Machine-learning estimates, not calculations

compound & symmetry & system & theory & remark & result \\
\hline
HfO2 & Pca21 & Co migration by the interstitial mechanism, polar orthorhombic, charge +2 & ML-predicted HSE06 & - & migration barrier 2.76 eV \\
zirconia & #14 & Mo interstitial migration, monoclinic, charge state +1 & surrogate HSE06 & - & migration barrier 2.78 eV \\
4H-silicon carbide & - & Be-Cu pair (Be_i–Cu_i) & ML-HSE06 & shallow levels aren't counted & (+3/+1) CTL above the VBM 1.22 eV \\
alpha-alumina & #167 & N-Be pair (N_O–Be_i) & ML-predicted HSE06 & shallow levels aren't counted & (+3/+2) CTL above the VBM 0.52 eV \\
Ge & Fd-3m & Co migration by the vacancy mechanism, diamond-cubic, on Ge's site, paired with a vacancy of Ge, charge +1 & ML-predicted r2SCAN & - & migration barrier 1.08 eV \\
β-gallium oxide & #12 & Be-O pair (Be_Ga–O_i) & estimated HSE06 & - & E_bind (isolated defects minus complex) for Be_Ga (q = -1) + O_i (q = 0) → (Be_Ga–O_i) (q = -1) 0.56 eV \\
anatase titanium dioxide & - & Al-Zr pair (Al_Ti–Zr_Ti) & ML-estimated HSE06 & - & E_bind (isolated defects minus complex) for Al_Ti (q = 0) + Zr_Ti (q = 0) → (Al_Ti–Zr_Ti) (q = 0) 0.03 eV \\
diamond cubic silicon & - & Bi-Fe pair (Bi_Si–Fe_i) & ML-predicted HSE06 & shallow levels aren't counted & (+2/+1) CTL above the VBM 0.33 eV \\